# Values estimated by a neural network for real and hypothetical materials (not calculations)

We ran ML-r2SCAN+rVV10 on GeSiTe glass (atomic ratio Ge:Si:Te = 24:25:51) (remark: a learned potential made the glass) and found that its density ρ is 4.71 g cm⁻³. When glassy TaAgAs (atomic ratio Ta:Ag:As = 36:26:38) is calculated with ML-r2SCAN+rVV10 (remark: a learned potential made the glass), the density ρ is 10.68 g cm⁻³. When La–Ta–Te–Zr–O glass (22.18 at.% La, 10.92 at.% Ta, 1.41 at.% Te, 0.7 at.% Zr and 64.79 at.% O) is calculated with ML-r2SCAN+rVV10 (remark: a learned potential made the glass), the density ρ is 6.88 g cm⁻³. When Zr–Si–Hf–O glass (19.3 at.% Zr, 11.7 at.% Si, 2.3 at.% Hf and 66.7 at.% O) is calculated with ML-r2SCAN+rVV10 (remark: a learned potential made the glass), the density ρ is 4.61 g cm⁻³. We ran ML-r2SCAN+rVV10 on amorphous P56Ge18Se26 (remark: a learned potential made the glass) and found that its density ρ is 3.52 g cm⁻³. When glassy FeWCoB (atomic ratio Fe:W:Co:B = 44:13:9:34) is calculated with ML-r²SCAN (remark: a learned potential made the glass), the density ρ is 9.51 g cm⁻³. We ran ML-r2SCAN+rVV10 on In–B–Si–O glass (19 at.% In, 18.6 at.% B, 2 at.% Si and 60.4 at.% O) (remark: a learned potential made the glass) and found that its density ρ is 4.78 g cm⁻³. We ran ML-r2SCAN+rVV10 on AgAsP glass (atomic ratio Ag:As:P = 53:25:22) (remark: a learned potential made the glass) and found that its density ρ is 7.08 g cm⁻³. We ran ML-r2SCAN+rVV10 on amorphous Nb67Al18Ga8Ti7 oxide (remark: a learned potential made the glass) and found that its density ρ is 4.16 g cm⁻³. We ran ML-r2SCAN+rVV10 on In–Sn–Al–Zn–O glass (21.76 at.% In, 9.92 at.% Sn, 5.73 at.% Al, 0.76 at.% Zn and 61.83 at.% O) (remark: a learned potential made the glass) and found that its density ρ is 6.35 g cm⁻³. When SiTeSe glass (atomic ratio Si:Te:Se = 28:48:24) is calculated with ML-r2SCAN+rVV10 (remark: a learned potential made the glass), the density ρ is 4.17 g cm⁻³. When glassy FeMoZr (atomic ratio Fe:Mo:Zr = 47:30:23) is calculated with ML-r²SCAN (remark: a learned potential made the glass), the density ρ is 8.11 g cm⁻³. When Hf–Al–Si–Ti–O glass (21.2 at.% Hf, 5.5 at.% Al, 4.8 at.% Si, 2.7 at.% Ti and 65.8 at.% O) is calculated with ML-r2SCAN+rVV10 (remark: a learned potential made the glass), the density ρ is 7.20 g cm⁻³. We ran ML-r2SCAN+rVV10 on Nb–Hf–Zr–O glass (20.9 at.% Nb, 4.8 at.% Hf, 4.2 at.% Zr and 70.1 at.% O) (remark: a learned potential made the glass) and found that its density ρ is 5.11 g cm⁻³. When Si–Ti–Ca–B–O glass (24.1 at.% Si, 4.5 at.% Ti, 3.5 at.% Ca, 2.8 at.% B and 65 at.% O) is calculated with ML-r2SCAN+rVV10 (remark: a learned potential made the glass), the density ρ is 2.45 g cm⁻³. We ran ML-r2SCAN+rVV10 on amorphous Zn63Mg16Al11Ta10 oxide (remark: a learned potential made the glass) and found that its density ρ is 5.43 g cm⁻³. We ran ML-r²SCAN on glassy CoTaFeY (atomic ratio Co:Ta:Fe:Y = 59:17:17:7) (remark: a learned potential made the glass) and found that its density ρ is 10.04 g cm⁻³. When Ti–La–Ge–O glass (22.1 at.% Ti, 7.6 at.% La, 4.8 at.% Ge and 65.4 at.% O) is calculated with ML-r2SCAN+rVV10 (remark: a learned potential made the glass), the density ρ is 4.64 g cm⁻³. We ran ML-r2SCAN+rVV10 on amorphous Sb10Te83Se7 (remark: a learned potential made the glass) and found that its density ρ is 5.75 g cm⁻³. We ran ML-r2SCAN+rVV10 on Mg–Lu–O glass (25.7 at.% Mg, 19.4 at.% Lu and 54.9 at.% O) (remark: a learned potential made the glass) and found that its density ρ is 6.32 g cm⁻³. We ran ML-r2SCAN+rVV10 on amorphous Si60Al22Sr18 oxide (remark: a learned potential made the glass) and found that its density ρ is 2.83 g cm⁻³. When amorphous Ba56Ta44 oxide is calculated with ML-r2SCAN+rVV10 (remark: a learned potential made the glass), the density ρ is 6.42 g cm⁻³. When amorphous Ta69Y26Zr5 oxide is calculated with ML-r2SCAN+rVV10 (remark: a learned potential made the glass), the density ρ is 7.21 g cm⁻³. We ran ML-r2SCAN+rVV10 on Si–Al–O–N glass (28.5 at.% Si, 14.7 at.% Al, 12.5 at.% O and 44.3 at.% N) (remark: a learned potential made the glass) and found that its density ρ is 3.02 g cm⁻³.